ML estimates for possibly hypothetical materials (not first-principles results)

Calculations on Cl on O's site in ZnSb2O4 [Pc] with ML-r²SCAN+rVV10 with HSE06 band edges (remark: further charges may be stable) yield a trap level Et − Ev (0/1+) of 3.10 eV.

Calculations on Hf2CdNiN4 [C222] with ML-r2SCAN yield a bulk elastic modulus of 195 GPa.

Calculations on MoTe2(0001) [P6_3/mmc] on LaCuOS(001) [P4/nmm] with ML-r²SCAN+rVV10 with HSE06 band edges yield a VBO (film − the substrate) of -0.31 eV.

Calculations on Cs2K4CeYZr2Se10 [P2] with ML-r²SCAN+rVV10 yield a me* of 1.05 m_e.

With ML-r2SCAN, we obtain for AlTa3P6O24 [R3] a bulk elastic modulus of 73 GPa.

Calculations on the Ga0.125In0.875As/In0.125Al0.0625Ga0.8125As0.1875P0.8125 interface grown on GaAs(001) with ML-HSE06 + spin-orbit coupling (remark: this method failed a lab check) yield a VBO (first layer − the second layer) of 0.59 eV.

With ML-r2SCAN, we obtain for RaNiH6 [R-3m] (temperature: 300) an average lattice thermal conductivity κL at 300 K without isotope scattering (Boltzmann transport equation, r2SCAN) of 5.0 W m⁻¹ K⁻¹.

With ML-r²SCAN with HSE06 band edges, we obtain for the Zr3Ga2/Ge(110) interface (remark: this method failed a lab check) an electron barrier height of 0.52 eV.